Estimates for ideal, clean interfaces

Fm-3m LaH2(110) on I-42d CaGeN2(001) by surrogate r2SCAN+rVV10 (remark: this method failed a lab check: work of separation) → ideal work of separation 2.42 J/m2
Pt3Sn(111) on Ta-ended TaN(0001) (tungsten carbide structure) by surrogate r2SCAN+rVV10 (remark: this method has passed no lab check, and failed one on pairs that react) → ideal work of separation 5.47 J/m2
tetragonal MoSi₂ (110)/cubic ZnSe (111)A stack by surrogate r2SCAN+rVV10 (remark: this method failed a lab check: work of separation) → ideal work of separation 1.09 J/m2
cubic MgPd (110)/hexagonal Dy (0001) stack by surrogate r2SCAN+rVV10 → ideal work of separation 2.46 J/m2